Output of a DFT surrogate for materials that may not exist:

When tetragonal TaAs(001) on a rhombohedral BaTiO3(11-20) substrate is calculated with ML-r²SCAN+rVV10 with HSE06 band edges (remark: this method failed a lab check), the n-type Schottky barrier height is 0.23 eV. We ran ML-r²SCAN+rVV10 on monolayer phosphorene on As(0001) and found that its ideal work of separation (unrelaxed) is 0.31 J m⁻². We ran ML-r2SCAN on one platinum and one osmium atom with their lattice sites swapped in Os2PtGe (space group Imm2, orthorhombic) (charge: 0) and found that its energy required to interchange two atoms on nearby lattice sites is 0.15 eV. When Hf2GeN4 (space group C2/m, monoclinic) is calculated with ML-HSE06 with spin-orbit coupling where it matters, over all directions, the average electron effective mass is 0.50 m0. We ran ML-r²SCAN with HSE06's shift on amorphous TeO2–La2O3–TiO2 (77 mol% TeO2, 14.9 mol% La2O3, 8 mol% TiO2) (remark: a learned potential made the glass; this method failed a lab check) and found that its estimated Tauc optical gap is 3.74 eV. We ran ML-r2SCAN on SrAlPaO5 (space group C2/c, monoclinic) and found that its high-frequency relative permittivity is 3.52. When SrLaNiRuO6 (space group Pc, monoclinic) is calculated with ML-r²SCAN+U, the average electron effective mass is 8.4 m0. When tetragonal MoSi2(001) on a chalcopyrite MgGeAs2(001) substrate is calculated with ML-r²SCAN+rVV10 with HSE06 band edges (remark: this method failed a lab check), the n-type Schottky barrier height is 0.99 eV. When a Pb(110) contact to arsenene monolayer is calculated with ML-r²SCAN+rVV10, the ideal work of separation (unrelaxed) is 0.42 J m⁻². When a Rh(111) contact to PtS2 monolayer is calculated with ML-r²SCAN+rVV10 with HSE06 band edges (remark: this method failed a lab check), the n-type Schottky barrier height is 1.30 eV. We ran ML-r2SCAN on amorphous Pt73P27 (remark: a learned potential made the glass; the modulus is about 15% above a fully relaxed glass's) and found that its modulus of elasticity is 102 GPa. When the Al(001)/Hf-terminated SrHfO3(010) interface is calculated with ML-r²SCAN+rVV10 (remark: this method failed a lab check), the reversible work per unit area to separate the interface into two free surfaces is 1.21 J m⁻². When Ba2As7Br (space group P2_1/m, monoclinic) is calculated with ML-r²SCAN+rVV10, the average electron effective mass is 0.61 m0. We ran ML-r2SCAN on GaRhTaO6 (space group P4_2nm, tetragonal) and found that its average electron effective mass is 6.5 m0. When ScIn3 (space group P4332) is calculated with ML-r2SCAN, the ΔHf is -0.36 eV per atom. We ran ML-r²SCAN with hybrid band edges on amorphous B0.8Mg0.2O1.4 on GaN (remark: a learned potential made the glass; this method failed a lab check) and found that its conduction band discontinuity (B0.8Mg0.2O1.4 relative to GaN) is 4.16 eV.